# Neural-network predictions for known or invented materials (not simulated directly)

ML-r2SCAN+U gives Ti21Ga4Fe3O16F28 (P-1) an elastic tensor component C66 of 35.7 GPa.
ML-r2SCAN meta-GGA predicts that Hf3SnH (P4/mbm) has an elastic tensor component C66 of 62.7 GPa.
ML-r2SCAN meta-GGA gives LaSn5 (Immm) an elastic tensor component C66 of 29.8 GPa.
ML-r2SCAN+rVV10 predicts that C16H20N10O8Zn (P-1) has an elastic tensor component C66 of 9.6 GPa.
ML-r2SCAN meta-GGA predicts that CdNiTi2O7 (Cmcm) has an elastic tensor component C66 of 78.8 GPa.
ML-r2SCAN meta-GGA gives Mn2AgIr9 (P4/mmm) an elastic tensor component C66 of 190.4 GPa.
ML-r2SCAN+U gives Li2TeO4 (Imma) an elastic tensor component C66 of 34.0 GPa.
ML-r2SCAN meta-GGA gives La3CrN4 (Pbca) an elastic tensor component C66 of 65.3 GPa.
ML-r2SCAN meta-GGA gives Rb2Gd4O7 (P-1) an elastic tensor component C66 of 40.2 GPa.
ML-r2SCAN meta-GGA predicts that BaSrIn3 (Cmcm) has an elastic tensor component C66 of 21.3 GPa.
ML-r2SCAN meta-GGA gives Si4Ni4AgAu (Cmm2) an elastic tensor component C66 of 64.9 GPa.
ML-r2SCAN meta-GGA predicts that GdUSi4Se7 (P4mm) has an elastic tensor component C66 of 33.0 GPa.
ML-r2SCAN meta-GGA gives Zn3GaNi5Au (P4/mmm) an elastic tensor component C66 of 67.1 GPa.
ML-r2SCAN meta-GGA predicts that Ti2Fe2CoRhBi2 (P21/c) has an elastic tensor component C66 of 49.4 GPa.
ML-r2SCAN+rVV10 predicts that C4H10BClP2O (P-1) has an elastic tensor component C66 of 6.1 GPa.
ML-r2SCAN+rVV10 predicts that Cu3HfTe4 (P2_1/m) has an elastic tensor component C66 of 18.2 GPa.
ML-r2SCAN meta-GGA predicts that Ca4Pt (I41/amd) has an elastic tensor component C66 of 16.8 GPa.
ML-r2SCAN meta-GGA predicts that YIr2GaSi (P4/nmm) has an elastic tensor component C66 of 80.4 GPa.
ML-r2SCAN meta-GGA gives MgZn2CoRh12 (I2_12_12_1) an elastic tensor component C66 of 127.7 GPa.
ML-r2SCAN meta-GGA gives LaPdAuSi2 (I-4m2) an elastic tensor component C66 of 45.8 GPa.
ML-r2SCAN meta-GGA predicts that Ca4ZrCu10 (P1) has an elastic tensor component C66 of 28.6 GPa.
ML-r2SCAN meta-GGA gives La2Ru2Al3 (P-1) an elastic tensor component C66 of 38.6 GPa.
ML-r2SCAN meta-GGA predicts that Hf4VZn3 (P4/mmm) has an elastic tensor component C66 of 82.0 GPa.
ML-r2SCAN meta-GGA predicts that Ti2YPd3 (P4/mmm) has an elastic tensor component C66 of 44.2 GPa.